Rough figures, taken from calculations and perturbed at random

[approximate HSE06] α-GaN, C_N-C_N complex: binding energy of the -1 complex = 0.21 eV
[approximate HSE06] tetragonal SrTiO3 in I4/mcm, V_O vacancy beside a F atom occupying an O site (remark: sensitive to the host's soft mode; the perfect host can distort, which the reference lacks): binding energy of the neutral pair = -0.39 eV
[approximate HSE06] α-Al2O3, C on O's site next to interstitial H: binding energy for C_O(-2) + H_i(+1) → C_O–H_i(-1) = 4.4 eV
[approximate HSE06] monoclinic HfO2, one S atom in place of a host O atom as a nearest neighbour of the C_O substitutional defect (remark: a level of C_O–S_O may be missing): energy lowering upon pairing, C_O(+2) + S_O(0) → C_O–S_O(+2) = 1.86 eV
[approximate HSE06] c-Si, Ga_Si-Cr_i complex: neutral-state association energy = 1.63 eV
[approximate HSE06] wurtzite AlN in P63mc, nearest-neighbor pair of a Zn_Al substitution and Ca at an Al site: binding energy (positive if they attract) (Ca_Al(-1) + Zn_Al(-1) → Ca_Al–Zn_Al(-2)) = -0.55 eV
[approximate HSE06] α-quartz SiO2, substitutional Mg on the Si site as a nearest neighbour of a single F interstitial (remark: Mg_Si–F_i(0) can rearrange into a lower defect; Mg_Si–F_i can rearrange into a lower defect; the host may rearrange around Mg_Si(0); F_i can rearrange into a lower defect): defect-pair binding energy for Mg_Si(0) + F_i(0) → Mg_Si–F_i(0) = 1.52 eV